glassy Ge17As13Te70 / ML-r2SCAN+rVV10 (remark: a learned potential made the glass) / density 5.38 g/cm³
amorphous W7S54Se39 / ML-r2SCAN+rVV10 (remark: a learned potential made the glass) / density 3.28 g/cm³
glassy 71.8Al2O3–10La2O3–18.2SrO (mol%) / ML-r2SCAN+rVV10 (remark: a learned potential made the glass) / density 3.71 g/cm³
melt-quenched amorphous Fe66P20Si14 / ML-DFT-r2SCAN (remark: a learned potential made the glass) / density 6.66 g/cm³